At the ML-DFT-r2SCAN level, CaF4 (C2/m) shows a me* of 3 m_0.

At the ML-DFT-r2SCAN level, Be2C (Fm-3m) shows a me* of 0.3 m_0.

According to ML-r²SCAN+U, InCaSbO6 (C2/c) has a me* of 0.6 m_0.

At the ML-DFT-r2SCAN level, Cu4Sn7S16 (R3m) shows a me* of 0.25 m_0.

According to ML-r²SCAN+rVV10, KUCl6 (Cc) has a me* of 15 m_0.

According to ML-DFT-r2SCAN, K2ScMoO4(PO4) (Ibca) has a me* of 6 m_0.

At the ML-DFT-r2SCAN level, Na2PbUO6 (R3) shows a me* of 2.4 m_0.

According to ML-r²SCAN+U, GaNbI8 (C2/m) has a me* of 2.2 m_0.